Estimated by a model fitted to DFT

[estimated HSE06] monoclinic ZrO2 (space group P21/c, No. 14), nearest-neighbor Cr_i–Ba_Zr pair: Eb (Ba_Zr^{-2} + Cr_i^{+2} -> (Ba_Zr–Cr_i)^{0}, positive = bound) = 1.3 eV
[estimated HSE06] bromellite (BeO), nearest-neighbor Cu_i–P_Be pair: Eb (P_Be^{-1} + Cu_i^{-1} -> (P_Be–Cu_i)^{-2}, positive = bound) = 2.78 eV
[estimated HSE06] B4 ZnO, nearest-neighbor V_O–Fe_Zn pair: Eb (Fe_Zn^{+1} + V_O^{+2} -> (Fe_Zn–V_O)^{+3}, positive = bound) = -1.02 eV
[ML-estimated HSE06] wurtzite GaN (space group P63mc, No. 186), nearest-neighbor Nb_Ga–Mo_Ga pair: Eb (Mo_Ga^{0} + Nb_Ga^{+1} -> (Mo_Ga–Nb_Ga)^{+1}, positive = bound) = 0.62 eV